Values estimated by a neural network for possibly hypothetical materials (not calculations).

When Re2Pt3O8F24 (P-3m1) is calculated with ML-r2SCAN+rVV10, the phonon free energy F_ph(600 K) is -76 meV per atom.
When La3NSe3 (Pnma) is calculated with ML-DFT-r2SCAN, the phonon free energy F_ph(600 K) is -178 meV per atom.
When Ba2CaPa3InMoN10 (C2) is calculated with ML-DFT-r2SCAN, the phonon free energy F_ph(600 K) is -85 meV per atom.
When Sr₃In₂HgAs₃P (P6₃mc, No. 186) is calculated with ML-r2SCAN+rVV10, the phonon free energy F_ph(600 K) is -205 meV per atom.
We ran ML-DFT-r2SCAN on Y₃NS₃ (Pnma, No. 62) and found that its phonon free energy F_ph(600 K) is -111 meV per atom.
When Be₂Si₂AsP₃ (C2, No. 5) is calculated with ML-DFT-r2SCAN, the phonon free energy F_ph(600 K) is -37 meV per atom.
We ran ML-DFT-r2SCAN on Sn₂AsP (R-3m, No. 166) and found that its phonon free energy F_ph(600 K) is -191 meV per atom.
We ran ML-r2SCAN+rVV10 on KInS2 (Pbcn) and found that its phonon free energy F_ph(600 K) is -164 meV per atom.
When niobium sulfide (Nb₃S₂) (Aem2, No. 39) is calculated with ML-DFT-r2SCAN, the phonon free energy F_ph(600 K) is -100 meV per atom.
When thorium tin oxide (ThSnO₄) (I4₁/amd, No. 141) is calculated with ML-DFT-r2SCAN, the phonon free energy F_ph(600 K) is -69 meV per atom.
When CsHF₂ (I4/mcm, No. 140) is calculated with ML-DFT-r2SCAN, the phonon free energy F_ph(600 K) is -99 meV per atom.
When potassium magnesium antimonide (KMgSb) (P4/nmm, No. 129) is calculated with ML-r2SCAN+rVV10, the phonon free energy F_ph(600 K) is -188 meV per atom.
We ran ML-r2SCAN+rVV10 on Rb₂Ba₃Na₂Sb₂Se₁₀ (C2/m, No. 12) and found that its phonon free energy F_ph(600 K) is -232 meV per atom.
We ran ML-DFT-r2SCAN on NiRuTeO₆ (C2/c, No. 15) and found that its phonon free energy F_ph(600 K) is -31 meV per atom.
We ran ML-DFT-r2SCAN on C₁₇H₁₂FNO₃ (P2₁, No. 4) and found that its phonon free energy F_ph(600 K) is 137 meV per atom.
We ran ML-DFT-r2SCAN on Sr3Ta2O7 (I4/mmm) and found that its phonon free energy F_ph(600 K) is -84 meV per atom.